# Approximate values from a learned model for possibly hypothetical materials (not calculations)

ML-hybrid DFT (HSE06) run on tetragonal SrCaAsH [P4/nmm, tetragonal], Sr vacancy (VSr) (remark: further charges may be stable) finished: acceptor ionization energy (0/-1) = 0.24 eV
ML-r2SCAN with HSE06 band edges run on CaLiSb [Pnma], Y on Ca's site (remark: further charges may be stable) finished: acceptor ionization energy (0/-1) = 1.07 eV
ML-hybrid DFT (HSE06) run on tetragonal TmBi2S4I [P4/mmm, tetragonal], C substituting for Bi (CBi) (remark: further charges may be stable; 4f levels left out) finished: acceptor ionization energy (0/-1) = 0.51 eV
ML-hybrid DFT (HSE06) run on monoclinic Zn3Te2Se [Cc, monoclinic], Tb substituting for Zn (TbZn) (remark: further charges may be stable; 4f levels left out) finished: acceptor ionization energy (0/-1) = 2.18 eV
ML-DD-RSH-CAM run on orthorhombic BaF2 [Pnma, orthorhombic], S substituting for F (SF) (remark: further charges may be stable) finished: acceptor ionization energy (0/-1) = 6.39 eV
ML-hybrid DFT (HSE06) run on orthorhombic AcO(NO3) [Pmmn, orthorhombic], N on the O site (NO) (remark: further charges may be stable) finished: acceptor ionization energy (0/-1) = 2.55 eV
ML-r2SCAN with HSE06 band edges run on tetragonal Be2TeS [I-42d, tetragonal], C substituting for S (CS) (remark: further charges may be stable) finished: acceptor ionization energy (0/-1) = 0.48 eV
ML-DD-RSH-CAM run on monoclinic Ba2BiSbO6, O vacancy (VO) (remark: further charges may be stable) finished: acceptor ionization energy (0/-1) = 3.13 eV
ML-DD-RSH-CAM run on α-Mg2GeO4, Li substituting for Mg (LiMg) (remark: further charges may be stable) finished: acceptor ionization energy (0/-1) = 2.68 eV
ML-r2SCAN with HSE06 band edges run on tetragonal Ba2IrH5 [I4mm, tetragonal], Y substituting for Ba (YBa) (remark: further charges may be stable) finished: acceptor ionization energy (0/-1) = 1.48 eV
ML-r2SCAN with HSE06 band edges run on monoclinic Sc2O3 [C2/m, monoclinic], F substituting for O (FO) (remark: further charges may be stable) finished: acceptor ionization energy (0/-1) = 5.12 eV
ML-hybrid DFT (HSE06) run on Nb2SiTe4 [P21/c], N on Te's site (remark: further charges may be stable) finished: acceptor ionization energy (0/-1) = 0.16 eV